## AgMg(110) coating on LaScO₃(010)
ML-r2SCAN+rVV10 results
remark: this method failed a lab check
work of separation: 1.56 J/m²

## bilayer LiGaAs2Te6
ML-r2SCAN+rVV10 results
remark: this method failed a lab check
work of separation: 0.301 J/m²